Machine-learning estimates, not calculations

| Compound | Space group | System | Functional | Result |
|---|---|---|---|---|
| diamond cubic Si | Fd-3m | Al on Si's site next to a vacancy of Si | estimated HSE06 | neutral binding energy 1.76 eV |
| bixbyite In2O3 | Ia-3 | substitutional Se on the O site and substitutional Se on the O site on neighbouring sites | ML-HSE06 | binding energy with pair and constituents neutral 0.3 eV |
| rutile GeO2 | - | single Li atom replacing Ge as a nearest neighbour of the Li_Ge substitutional defect | surrogate HSE06 | energy gain upon Li_Ge(-1) + Li_Ge(0) → Li_Ge–Li_Ge(-1) 2.15 eV |
| monoclinic ZrO2 | P21/c | nearest-neighbor pair of an extra, interstitial Mn atom and Mg substituting for Zr | ML-estimated HSE06 | E_B (neutral) 5.18 eV |